Crystal & Space group & Method & Absorption of a small sphere in water (400 to 700 nm) [μm²/μm³] \\
\hline
In$_{2}$Sb$_{2}$Se$_{5}$ & #164 & ML-r²SCAN+rVV10 & 10 \\